Neural-network predictions for possibly hypothetical materials:

When the InP/a-Bi$_{0.7}$Ga$_{0.3}$O$_{1.5}$ interface is calculated with ML-r²SCAN with hybrid band edges (remark: a learned potential made the glass; this method failed a lab check), the electron barrier is 1.05 eV. When the InGaP$_{2}$/a-Hf$_{0.6}$Pr$_{0.4}$O$_{1.31}$N$_{0.33}$ interface is calculated with ML-r²SCAN with hybrid band edges (remark: a learned potential made the glass; this method failed a lab check; 4f levels left out), the electron barrier is 1.60 eV. When amorphous SrO on 4H-SiC is calculated with ML-r²SCAN with hybrid band edges (remark: a learned potential made the glass; this method failed a lab check), the electron barrier is -0.78 eV. We ran ML-r²SCAN with hybrid band edges on the InGaSb$_{2}$/a-Zr$_{0.7}$Zn$_{0.3}$O$_{1.7}$ interface (remark: a learned potential made the glass; this method failed a lab check) and found that its electron barrier is 2.45 eV. When the InP/a-Al$_{0.8}$Si$_{0.2}$O$_{1.37}$N$_{0.15}$ interface is calculated with ML-r²SCAN with hybrid band edges (remark: a learned potential made the glass; this method failed a lab check), the electron barrier is 3.09 eV. We ran ML-r²SCAN with hybrid band edges on amorphous La0.8Hf0.2O1.6 on SiGe3 (remark: a learned potential made the glass; this method failed a lab check) and found that its electron barrier is 2.54 eV. When the InP/a-Al$_{0.7}$Si$_{0.3}$O$_{0.37}$N$_{0.86}$ interface is calculated with ML-r²SCAN with hybrid band edges (remark: a learned potential made the glass; this method failed a lab check), the electron barrier is 2.35 eV. We ran ML-r²SCAN with hybrid band edges on amorphous Ca0.9Lu0.1O1.05 on GaN (remark: a learned potential made the glass; this method failed a lab check) and found that its electron barrier is 1.01 eV. We ran ML-r²SCAN with hybrid band edges on the GaAs/a-Al$_{0.5}$Zn$_{0.5}$O$_{0.76}$N$_{0.33}$ interface (remark: a learned potential made the glass; this method failed a lab check) and found that its electron barrier is 0.56 eV. When amorphous Ga0.9Ta0.1O1.6 on monolayer MoS2 is calculated with ML-r²SCAN with hybrid band edges (remark: a learned potential made the glass; this method failed a lab check), the electron barrier is 0.46 eV. When the 4H-SiC/a-Hf$_{0.6}$Ta$_{0.4}$O$_{2.2}$ interface is calculated with ML-r²SCAN with hybrid band edges (remark: a learned potential made the glass; this method failed a lab check), the electron barrier is 0.58 eV. When the GaSb/a-P$_{0.9}$Ta$_{0.1}$O$_{2.5}$ interface is calculated with ML-r²SCAN with hybrid band edges (remark: a learned potential made the glass; this method failed a lab check), the electron barrier is 3.40 eV. We ran ML-r²SCAN with hybrid band edges on the AlGaAs$_{2}$/a-LaO$_{0.91}$N$_{0.39}$ interface (remark: a learned potential made the glass; this method failed a lab check) and found that its electron barrier is 0.37 eV. When amorphous Si0.8Ca0.2O1.8 on GaN is calculated with ML-r²SCAN with hybrid band edges (remark: a learned potential made the glass; this method failed a lab check), the electron barrier is 3.57 eV. When the 1L WS$_{2}$/a-Sr$_{0.5}$Ti$_{0.5}$O$_{0.91}$N$_{0.39}$ interface is calculated with ML-r²SCAN with hybrid band edges (remark: a learned potential made the glass; this method failed a lab check), the electron barrier is 2.43 eV. We ran ML-r²SCAN with hybrid band edges on the Ge/a-Si$_{0.8}$Hf$_{0.2}$O$_{2}$ interface (remark: a learned potential made the glass; this method failed a lab check) and found that its electron barrier is 4.17 eV.